Estimates, from a fitted model

Columns: ML-estimated Young's modulus [gigapascals]; ML-estimated melting point [kelvin]; ML-estimated thermal conductivity [W m⁻¹ K⁻¹]; ML-estimated Debye temperature [K]
YB0.7C0.3Rh3, 208 1900 19.2 360
Ti2.5Ni2Sn0.5, 153 1600 10.6 360
Au6Sn5, 61 710 29.9 160
LaDy2NbO7 (No. 63), 190 2300 0.90 430
Mn0.13V0.87C, 413 2400 18.0 840
P-62m GeNi2, 142 1300 22.9 340
Lu2S11Ti4, 71 1500 1.78 300
La0.38Ho2.62NbO7, 194 2300 0.91 430
Gd2Ti2S7 (No. 227), 98 1600 0.90 330
Ba2PN3, 94 1700 2.80 310
CFe2Ga, 218 1400 13.3 460
Sm3GaO, 118 1800 17.0 270
HfZr4N4O, 333 3100 29.4 470
Os0.23Nb0.77C, 436 2800 24.8 600
B6H13Ti3N4, 66 780 8.1 520
Lu3La4AsO13, 171 2200 1.92 400